## melt-quenched amorphous (B2O3)0.64(Al2O3)0.36
ML-r²SCAN+rVV10 results
remark: a learned potential made the glass
density: 2.3 g/cm³